Learned estimates of DFT results for real and hypothetical materials (not first-principles results):

ML-r2SCAN+rVV10 with HSE06 band edges predicts that a film of beryllium telluride (110) (F-43m) on copper tungsten sulfide (001) (I-42m) has a valence band step from the substrate to the film of 1.12 eV.
ML-r2SCAN+rVV10 with HSE06 band edges gives a film of magnesium fluoride (110) (P4₂/mnm) on cadmium silicon arsenide (101) (I-42d) a valence band step from the substrate to the film of -6.36 eV.
ML-r2SCAN+rVV10 with HSE06 band edges gives a film of barium titanate (100) (Amm2) on molybdenum ditelluride (0001) (P6₃/mmc) a valence band step from the substrate to the film of -1.82 eV.
ML-r2SCAN+rVV10 with HSE06 band edges gives a film of tin disulfide (0001) (P-3m1) on silica(110) (I-42d), lattice match 2 a valence band step from the substrate to the film of 2.50 eV.
ML-r2SCAN+rVV10 with HSE06 band edges predicts that a film of lithium fluoride (100) (Fm-3m) on InGaN₂(010) (Pmc2₁) [wurtzite (10-10)] has a valence band step from the substrate to the film of -4.43 eV.
ML-r2SCAN+rVV10 with HSE06 band edges predicts that a film of titanium disulfide (0001) (P-3m1) on ruthenium diarsenide (101) (Pnnm) has a valence band step from the substrate to the film of 0.20 eV.
ML-r2SCAN+rVV10 with HSE06 band edges gives Pmc21 ScAlN2(010) [wurtzite (10-10)] on Fm-3m KBr(100) a valence band step from the substrate to the film of 2.71 eV.
ML-r2SCAN+rVV10 with HSE06 band edges predicts that a film of Ag₂ZnSiS₄(010) (Pc) on platinum diarsenide (100) (Pa-3) has a valence band step from the substrate to the film of -1.05 eV.
ML-r2SCAN+rVV10 with HSE06 band edges predicts that Fm-3m Na2Te(110) on R-3m RbPrSe2(0001) (remark: 4f levels left out) has a valence band step from the substrate to the film of -1.07 eV.
ML-r2SCAN+rVV10 with HSE06 band edges predicts that a film of copper(I) bromide (110) (F-43m) on boron nitride (111)B (F-43m), lattice match 3 has a valence band step from the substrate to the film of 0.97 eV.
ML-r2SCAN+rVV10 with HSE06 band edges gives a film of silica(110) (I-42d) on calcium hydride bromide (001) (P4/nmm) a valence band step from the substrate to the film of -2.38 eV.
ML-r2SCAN+rVV10 with HSE06 band edges predicts that P-6m2 InSe(0001) on Cc Cu2GeS3(010) has a valence band step from the substrate to the film of 0.06 eV.
ML-r2SCAN+rVV10 with HSE06 band edges predicts that Pnma AlO2H(100) on I41/amd TiO2(101) has a valence band step from the substrate to the film of 0.10 eV.
ML-r2SCAN+rVV10 with HSE06 band edges gives a film of indium monoselenide (0001) (P-6m2) on calcium orthostannate (010) (Pbam) a valence band step from the substrate to the film of 0.97 eV.
ML-r2SCAN+rVV10 with HSE06 band edges predicts that a film of indium monoselenide (0001) (P-6m2) on lanthanum oxyorthosilicate (100) (P2₁/c) has a valence band step from the substrate to the film of 0.71 eV.
ML-r2SCAN+rVV10 with HSE06 band edges predicts that a film of silver zinc tin sulfide (001) (I-42m) on SrMg₂Sb₂(0001) (P-3m1) has a valence band step from the substrate to the film of -1.21 eV.
ML-r2SCAN+rVV10 with HSE06 band edges predicts that a film of manganese dioxide (101) (P4₂/mnm) on thorium dioxide (111) (Fm-3m) has a valence band step from the substrate to the film of 0.31 eV.
ML-r2SCAN+rVV10 with HSE06 band edges predicts that a film of MgO₂H₂(0001) (P-3m1) on RbSmSe₂(0001) (R-3m) (remark: 4f levels left out) has a valence band step from the substrate to the film of -3.96 eV.
ML-r2SCAN+rVV10 with HSE06 band edges gives Fm-3m K2S(111) on R-3m NaLuS2(10-14) a valence band step from the substrate to the film of 0.19 eV.
ML-r2SCAN+rVV10 with HSE06 band edges predicts that a film of potassium tantalate (110) (Pm-3m) on copper gallium diselenide (101) (I-42d) has a valence band step from the substrate to the film of -2.96 eV.
ML-r2SCAN+rVV10 with HSE06 band edges predicts that Cmcm MgTi2O5(001) on Fd-3m ZnGa2O4(111) has a valence band step from the substrate to the film of -0.43 eV.
ML-r2SCAN+rVV10 with HSE06 band edges predicts that a film of calcium zirconate (010) (Pnma) on KSmS₂(10-14) (R-3m) (remark: 4f levels left out) has a valence band step from the substrate to the film of -1.86 eV.
ML-r2SCAN+rVV10 with HSE06 band edges gives a film of lead fluoride (111) (Fm-3m) on PdP₂O₆(210) (Pmna) a valence band step from the substrate to the film of -0.29 eV.
ML-r2SCAN+rVV10 with HSE06 band edges predicts that a film of magnesium bromide (0001) (P-3m1) on bismuth silicon oxide (100) (I23) has a valence band step from the substrate to the film of -1.57 eV.